# Values estimated by a neural network for known or invented materials (not simulated directly)

Task: estimate the ML-r2SCAN+rVV10 result for the (2 1 0) NiRuSe4 surface in P21/c, #14.
Answer: surface energy per unit area 1.08 J m-2

Q: What does ML-PBEsol give for the (0 1 1) Cu2GeO3 surface in Imm2, #44?
A: The surface energy per unit area is 0.41 J m-2.

Q: What does ML-r²SCAN give for the (1 1 3) Hf2ZnN3 surface in P-4m2, #115?
A: The surface energy per unit area is 1.54 J m-2.

Q: What does ML-r²SCAN give for the (1 1 0) Mg6HfO8 surface in Fm-3m, #225?
A: The surface energy per unit area is 1.71 J m-2.

Task: estimate the ML-r²SCAN result for the (131) surface of Ni7Ga in C2/m.
Answer: surface energy per unit area 1.99 J m-2

Task: estimate the ML-r²SCAN result for the (20-25) YCo3 surface in R-3m, #166.
Answer: surface energy per unit area 1.75 J m-2

Q: What does ML-r²SCAN give for the (001) surface of Sc2Hg2S in Fddd?
A: The surface energy per unit area is 0.69 J m-2.

Q: What does ML-r²SCAN give for the (100) surface of AgVOF4 in P21/c?
A: The surface energy per unit area is 0.17 J m-2.

Q: What does ML-r²SCAN give for the (1 0 0) Hf2TaAu surface in P4/mmm, #123?
A: The surface energy per unit area is 2.05 J m-2.

Task: estimate the ML-r²SCAN result for the (0001) Ca5In2Te6 surface in R-3m, #166.
Answer: surface energy per unit area 0.08 J m-2

Task: estimate the ML-r²SCAN result for the (3 2 1) Ag3Pt3Ge4 surface in Im-3m, #229.
Answer: surface energy per unit area 0.92 J m-2

Q: What does ML-r2SCAN+rVV10 give for the (100) surface of Ag2MoO4 in Pnma?
A: The surface energy per unit area is 0.54 J m-2.